## (10-17)-oriented Mg4Rh2Ag surface (space group R-3m, No. 166)
ML-RPBE results
Ead of H using RPBE: -0.48 eV

## Ga6Ir5Zn (space group P1, No. 1)
ML-r2SCAN results
Drude plasma frequency: 3.61 eV

## junction between Si0.28125Ge0.65625Sn0.0625 and Ge, coherently strained to (110)-oriented Ge
ML-HSE06 with spin–orbit coupling results
remark: this method failed a lab check
CBO (Ge − Si0.28125Ge0.65625Sn0.0625): 0.00 eV

## Te4Pd3Pt3 (space group R32, No. 155)
ML-r2SCAN results
electrical resistivity at 300 K: 27.6 uOhm cm

## MgAu2O4 (space group Pmc21)
ML-r2SCAN results
remark: without LO-TO splitting
highest optical phonon frequency at Γ: 661 cm-1

## Y3CCl (space group C2/m, No. 12)
ML-HSE06 results
estimated energy gap: 0.00 eV

## film of Ti5Al2C3 (0001) on CaO2 (001)
ML-r2SCAN+rVV10 results
remark: this method failed a lab check
W_sep: 6.96 J/m^2

## (0001)-oriented Zr6Cu3P8 surface (space group R-3m, No. 166)
ML-r2SCAN results
work function: 4.73 eV

## Co69Hf31 metallic glass
ML-r2SCAN results
remark: a learned potential made the glass; the modulus is about 15% above a fully relaxed glass's
modulus of elasticity in tension: 135 GPa

## CeAl3Ga8Ag2Pd3 (space group R-3m), Ce migration by the vacancy mechanism, path: the easiest
ML-r2SCAN on a learned potential's paths results
migration energy: 2.78 eV

## stack with a mixed oxide of boron (50%) and ytterbium (50%) between amorphous SiO2 and amorphous HfO2
ML-r2SCAN results
remark: a learned potential made the glass; this method failed a lab check; the HfO2 is largely crystalline
shift in threshold voltage: -0.196 V

## Ca2RhB10 (space group Pbam)
ML-r2SCAN results
E_f: -0.47 eV atom⁻¹

## Zn3P2Se8 (space group P-4n2), (001) surface, from the bulk band edges
ML-r2SCAN results
VBM depth below vacuum: 5.71 eV

## KGdW2O8 (space group C2/m), (11-1) surface, from the bulk band edges
ML-HSE06 results
VBM depth below vacuum: 8.04 eV

## a-TiO2-HfO2-Al2O3-SiO2 (29.7 mol% HfO2, 16.5 mol% SiO2 and 9.9 mol% Al2O3, balance TiO2)
ML-r2SCAN with HSE06's shift results
remark: a learned potential made the glass; this method failed a lab check
estimated Tauc bandgap Eg: 4.31 eV

## Pd3Au2Zn (space group Cmmm, No. 65), neutral Au vacancy (V_Au), Au-rich
ML-r2SCAN results
energy of formation: 1.21 eV